Surrogate-model predictions

| Compound | Symmetry | System | Theory | Result |
|---|---|---|---|---|
| Al2O3 | R-3c | Ga on interstitial sites in charge state -1, corundum | estimated r2SCAN | activation energy for migration 1.58 eV |
| 4H-SiC | - | -2 state of Ti_Si + V_Si complex | estimated r2SCAN | migration energy 3.99 eV |
| ZnS | F-43m | W migration by the interstitial mechanism, zinc-blende, charge +2 | ML-predicted HSE06 | rate-limiting migration barrier 1.18 eV |
| GeO2 | P3121 | N migration by the vacancy mechanism, α-quartz, on O's site, paired with a vacancy of O, charge +3 | ML-HSE06 | activation energy for migration 2.58 eV |
| monoclinic ZrO2 | - | +2 state of mobile interstitial Co | ML-predicted HSE06 | diffusion barrier 3.1 eV |
| ZnTe | F-43m | C interstitial in charge state -2, zinc-blende | estimated r2SCAN | migration barrier 0.85 eV |